In place of calculations or measurements, all entries below give a machine-learned model's estimate of what the named method would yield. Some random noise has been added.

Density functional theory with estimated HSE06 puts the pairing energy (positive = bound) for neutral pair from neutral constituents for Ag on Si's site next to Pd on Si's site in diamond cubic Si (Fd-3m) at about 0.65 eV.
Density functional theory with estimated HSE06 puts the association energy for neutral defects (positive means attraction) for Pt on Ge's site next to Re on Ge's site in diamond-cubic Ge (Fd-3m) at 1.1 eV.
For the dopant-decorated vacancy Se2N2V in diamond-cubic germanium (Fd-3m, no. 227), estimated HSE06 gives the cluster binding energy (isolated neutral vacancy and dopants minus the neutral cluster) as 8.06 eV.
For an interstitial Na atom at the interface of Os on Si(111) (remark: an idealized interface), the segregation energy (negative when the best interface site is more stable than a site inside the semiconductor) expected from estimated r2SCAN is -0.73 eV.
The entry for the Ru interstitial at the interface of Si(111) with an overlayer of Ni₃Ge (remark: an idealized interface) records the estimated r2SCAN minimum segregation energy (interface minus semiconductor interior, at the most favourable site) as -1.33 eV.
The table lists the estimated r2SCAN best-site segregation energy for the Nb₃Pt (relaxed from COD 1538015)/Si(110) heterointerface hosting a single Cl interstitial (remark: an idealized interface) as about -2.7 eV.
Question: For the Se–Si complex (Se_O–Si_Hf) in HfO₂ (Pca2₁, No. 29), what is the binding energy of the complex for neutral pair from neutral constituents (positive if bound) in estimated HSE06? Answer: 2.13 eV.
